Surrogate-model predictions

With ML-predicted r²SCAN+rVV10, we obtain for an orthorhombic SrBi2Ta2O9 (110)/tetragonal GeO2 (110) junction an interfacial work of separation of 1.18 J m-2. Calculations on a hexagonal Re (0001)/B3 BeTe (100) junction with ML-predicted r²SCAN+rVV10 (remark: this method failed a lab check: work of separation) yield an interfacial work of separation of 1.89 J m-2. With ML-predicted r²SCAN+rVV10, we obtain for a cubic MgPd (100)/cubic HfW2 (111) junction an interfacial work of separation of 4.42 J m-2. With ML-predicted r²SCAN+rVV10, we obtain for a cubic RuAl (100)/B1 ErAs (100) junction an interfacial work of separation of 4.03 J m-2. With ML-predicted r²SCAN+rVV10, we obtain for AgMg (110) on top of Ta-terminated TaN (10−12) (tungsten carbide structure) (remark: this method has passed no lab check, and failed one on pairs that react) an interfacial work of separation of 2.61 J m-2. Calculations on a hexagonal NdGa2 (10-11)/rutile-type IrO2 (110) junction with ML-predicted r²SCAN+rVV10 yield an interfacial work of separation of 3.61 J m-2. Calculations on Pt (111) on top of TaN (11−20) (ε-TaN structure) with ML-predicted r²SCAN+rVV10 (remark: this method has passed no lab check, and failed one on pairs that react) yield an interfacial work of separation of 2.22 J m-2. With ML-predicted r²SCAN+rVV10, we obtain for a CaCu5-type ThIr5 (10-10)/orthorhombic NiSi (011) junction an interfacial work of separation of 4.51 J m-2. With ML-predicted r²SCAN+rVV10, we obtain for a rhombohedral Bi2Te3 (0001)/rhombohedral YOF (01-12) junction an interfacial work of separation of 0.27 J m-2. With ML-predicted r²SCAN+rVV10, we obtain for a cubic RuSi (100)/cubic ZrOS (100) junction an interfacial work of separation of 1.79 J m-2. With ML-predicted r²SCAN+rVV10, we obtain for a cubic CsBr (100)/cubic LiBr (100) junction an interfacial work of separation of 0.16 J m-2. Calculations on a trigonal Ti2O (10-10)/B2 TbZn (110) junction with ML-predicted r²SCAN+rVV10 yield an interfacial work of separation of 3.18 J m-2. Calculations on a hexagonal MnAs (10-10)/cubic Fe (110) junction with ML-predicted r²SCAN+rVV10 yield an interfacial work of separation of 2.57 J m-2. Calculations on a cubic LuPd (100)/cubic SrTl (100) junction with ML-predicted r²SCAN+rVV10 yield an interfacial work of separation of 2.22 J m-2. Calculations on a tetragonal Sn (101)/hexagonal Pd2Ge (10-10) junction with ML-predicted r²SCAN+rVV10 yield an interfacial work of separation of 2.22 J m-2. Calculations on a rhombohedral SrNiF6 (11-20)/orthorhombic TcP3 (100) junction with ML-predicted r²SCAN+rVV10 yield an interfacial work of separation of 1.59 J m-2. With ML-predicted r²SCAN+rVV10, we obtain for a tetragonal CuAl2 (110)/hexagonal Nb2AlC (0001) junction an interfacial work of separation of 4.03 J m-2. Calculations on a cubic LaPt2 (110)/cubic AuZn (100) junction with ML-predicted r²SCAN+rVV10 yield an interfacial work of separation of 2.83 J m-2. With ML-predicted r²SCAN+rVV10, we obtain for a CrSi2-type TaGe2 (10-10)/cubic NaBr (110) junction (remark: this method failed a lab check: work of separation) an interfacial work of separation of 0.63 J m-2. With ML-predicted r²SCAN+rVV10, we obtain for a fcc Cu (111)/cubic Fe4N (100) junction an interfacial work of separation of 3.55 J m-2. Calculations on a tetragonal TiAl3 (112)/hexagonal NbN (10-11) junction with ML-predicted r²SCAN+rVV10 yield an interfacial work of separation of 3.24 J m-2. With ML-predicted r²SCAN+rVV10, we obtain for a monoclinic Nb6C5 (11-1)/β-TeO3 (01-12) junction (remark: this method failed a lab check: work of separation) an interfacial work of separation of 5.68 J m-2. With ML-predicted r²SCAN+rVV10, we obtain for an orthorhombic Ir2Si (100)/trigonal MgBr2 (0001) junction (remark: this method failed a lab check: work of separation) an interfacial work of separation of 0.39 J m-2. Calculations on R-3m RbSmS2(0001) on I4122 CdAs2(100) with ML-predicted r²SCAN+rVV10 yield an interfacial work of separation of 0.66 J m-2. With ML-predicted r²SCAN+rVV10, we obtain for a full-Heusler Co2FeSi (111)/face-centered cubic Pt (100) junction an interfacial work of separation of 5.49 J m-2. Calculations on an α-Tl (10-11)/tetragonal MoB (001) junction with ML-predicted r²SCAN+rVV10 yield an interfacial work of separation of 1.66 J m-2. With ML-predicted r²SCAN+rVV10, we obtain for a trigonal HfTe2 (0001)/tetragonal CoPt (101) junction an interfacial work of separation of 0.98 J m-2. With ML-predicted r²SCAN+rVV10, we obtain for Pmmn Cu3Al(100) on Fm-3m Th(100) an interfacial work of separation of 2.71 J m-2. Calculations on P4mm PbTiO3(100) on Im-3 IrAs3(100) with ML-predicted r²SCAN+rVV10 yield an interfacial work of separation of 0.61 J m-2. Calculations on La (111) on top of Sn-terminated Zr2SnC (0001) (211 MAX type) with ML-predicted r²SCAN+rVV10 (remark: this method has passed no lab check, and failed one on pairs that react) yield an interfacial work of separation of 2.7 J m-2. With ML-predicted r²SCAN+rVV10, we obtain for W(110) on C(111) (diamond structure) (remark: this method failed its lab check) an interfacial work of separation of 2.97 J m-2. With ML-predicted r²SCAN+rVV10, we obtain for a monoclinic Nb6C5 (11-1)/trigonal MgO2H2 (0001) junction (remark: this method failed a lab check: work of separation) an interfacial work of separation of 1.04 J m-2.